Surrogate-model predictions

[estimated HSE06] cubic In2O3, Ga_In-C_i complex (remark: shallow levels aren't counted): transition level above valence band (+2/+1) = 2.5 eV
[estimated HSE06] zinc-blende ZnS, F on S's site next to Na on Zn's site (remark: shallow levels aren't counted): (0/-2) level measured from the valence band maximum = 3.14 eV
[ML-estimated HSE06] α-Al2O3, nearest-neighbor pair of an extra, interstitial fluorine atom and an extra, interstitial copper atom (remark: shallow levels aren't counted): +1/0 charge-state transition energy above the VBM = 3.26 eV
[ML-HSE06] crystalline InGaZnO4, with Ga and Zn ordered in rows, Ba_Zn-H_i pair (remark: shallow levels aren't counted): transition level above valence band (+2/+1) = 0.2 eV
[ML-estimated HSE06] diamond cubic Si [Fd-3m], complex of Ag in place of one Si atom and substitutional Se on the Si sublattice (remark: shallow levels aren't counted): transition level above valence band (+1/0) = 0.42 eV
[ML-estimated HSE06] h-BN [P63/mmc], Si_B-Ta_B pair (remark: shallow levels aren't counted): +1/0 ionization level above the VBM = 3.14 eV
[surrogate HSE06] 4H-SiC, nearest-neighbor pair of Mg substituting for Si and a B atom occupying a C site (remark: shallow levels aren't counted): transition level for +1/0 relative to the VBM = 0.43 eV
[ML-estimated HSE06] rutile GeO2, Ti_Ge-F_i complex (remark: shallow levels aren't counted): ε(0/-1) referenced to the valence band edge = 1.09 eV
[ML-predicted HSE06] monoclinic HfO2, P on Hf's site next to Si on Hf's site (remark: shallow levels aren't counted): (+1/-1) level measured from the valence band maximum = 4.1 eV
[surrogate HSE06] HfZrO4 [Pc], C_Hf-W_Hf complex, an ordered alloy (remark: shallow levels aren't counted): location of ε(-3/-4) above the valence band edge = 4.89 eV
[surrogate HSE06] CuAu-type InGaAs2, Ba_Ga-V_Ga complex, an ordered alloy (remark: shallow levels aren't counted): transition level above valence band (0/-1) = 0.44 eV
[surrogate HSE06] hafnon (HfSiO4), yttrium substituting for hafnium next to a V_Hf vacancy (remark: shallow levels aren't counted): transition level above valence band (0/-1) = 1.22 eV
[ML-predicted HSE06] fluorite CeO2, Sn_Ce substitutional defect and a single N atom replacing O side by side (remark: shallow levels aren't counted): transition level for +4/+3 relative to the VBM = 1.38 eV
[surrogate HSE06] cubic Sc2O3 [Ia-3], Co_i-Cr_i pair (remark: shallow levels aren't counted): 0/-1 charge-state transition energy above the VBM = 5.12 eV
[ML-estimated HSE06] hexagonal La2O3, single N interstitial and Li occupying one La site side by side (remark: shallow levels aren't counted): thermodynamic 0/-1 level above the valence band = 2.49 eV
[ML-estimated HSE06] rock-salt MgO, As on Mg's site next to Sn on Mg's site (remark: shallow levels aren't counted): +3/+1 thermodynamic level (from VBM) = 3.82 eV
[ML-predicted HSE06] wurtzite GaN [P63mc], interstitial Ni adjacent to Li substituting for Ga (remark: shallow levels aren't counted): transition level for 0/-1 relative to the VBM = 1.86 eV
[ML-estimated HSE06] α-quartz SiO2, one Y atom in place of a host Si atom immediately neighbouring S substituting for O (remark: shallow levels aren't counted): (+1/0) level measured from the valence band maximum = 2.49 eV
[ML-estimated HSE06] 2H-WSe2, Mg_W-H_i pair (remark: shallow levels aren't counted): thermodynamic charge transition level (0/-1) from the valence band = 0.24 eV
[ML-predicted HSE06] zinc-blende GaAs, Cu_Ga-Li_Ga pair (remark: shallow levels aren't counted): -1/-2 level relative to the VBM = 0.38 eV
[ML-HSE06] zinc-blende InP, Mg_In-Ti_In complex (remark: shallow levels aren't counted): ε(0/-1) referenced to the valence band edge = 1.31 eV
[ML-HSE06] beta-Ga2O3 [C2/m], C_Ga-Zn_Ga pair (remark: shallow levels aren't counted): +1/0 charge-state transition energy above the VBM = 1.08 eV
[estimated HSE06] wurtzite zinc oxide, sulfur-on-oxygen substitution paired with an interstitial vanadium atom (remark: shallow levels aren't counted): (2+/1+) level relative to the valence band maximum = 1.91 eV
[estimated HSE06] cubic Y2O3 [Ia-3], Ni_Y-O_i pair (remark: shallow levels aren't counted): position of the -4/-5 level above the VBM = 5.6 eV
[ML-estimated HSE06] wurtzite AlN, Be on Al's site next to W on Al's site (remark: shallow levels aren't counted): (-1/-2) level measured from the valence band maximum = 5.41 eV
[ML-estimated HSE06] tetragonal SrTiO3, Fe on Sr's site next to Sn on Ti's site (remark: shallow levels aren't counted): ε(+1/0) − E_V = 1.54 eV
[estimated HSE06] sinoite (Si2N2O), carbon substituting for nitrogen paired with iron in place of one silicon atom (remark: shallow levels aren't counted): -1/-2 thermodynamic level (from VBM) = 3.96 eV
[ML-predicted HSE06] β-Si3N4, vacancy left by a missing N atom and a vacancy on the Si sublattice side by side (remark: shallow levels aren't counted): ε(+1/0) referenced to the valence band edge = 0.93 eV
[estimated HSE06] rutile SnO2, Ga on Sn's site next to Mn on Sn's site (remark: shallow levels aren't counted): ε(+2/+1) above the valence band maximum = 0.35 eV
[surrogate HSE06] Cu2O [Pn-3m], potassium on the copper site next to a copper interstitial (remark: shallow levels aren't counted): transition level for +1/-1 relative to the VBM = 1.77 eV
[ML-HSE06] monoclinic ZrO2, C on O's site next to Mn on Zr's site (remark: shallow levels aren't counted): transition level above valence band (+1/0) = 3.56 eV
[ML-predicted HSE06] rutile TiO2, In_Ti-Y_Ti complex (remark: shallow levels aren't counted): (0/-2) level measured from the valence band maximum = 0.58 eV